Output of a DFT surrogate for real and hypothetical materials (not calculations).

Ca4Ge4O11 (space group P1) was studied in ML-r2SCAN+rVV10, where its electron band mass equals 0.95 mₑ.
Pt3Sn(111)/monolayer PtTe2 was studied in ML-r2SCAN+rVV10 with HSE06 band edges (remark: this method failed a lab check), where its Schottky barrier to the conduction band equals 0.86 eV.
Within ML-r2SCAN with HSE06 band edges, a RhSi/4H-SiC(0001) stack (remark: this method failed a lab check) is found to have a Schottky barrier to the conduction band of 1.62 eV.
Within ML-r2SCAN, ordered RuAs0.5P1.5 (space group Pm) is found to have an electron band mass of 0.77 mₑ.
Within ML-r2SCAN+rVV10, Ba2Be4Ga2TeSe8 (space group P-1) is found to have a mean linear CTE at 300 K of 11.5 ppm/K.
RbNaTe7S9 (space group P4/nmm) was studied in ML-r2SCAN and r2SCAN+rVV10, where its low-frequency dielectric constant equals 18.5.
Within ML-r2SCAN, Sc5Ru4Ge (space group P4/mmm) is found to have an estimated energy band gap of 0.00 eV.
AgCd2AtO6 (space group R3) was studied in ML-r2SCAN, where its B_0 equals 109 GPa.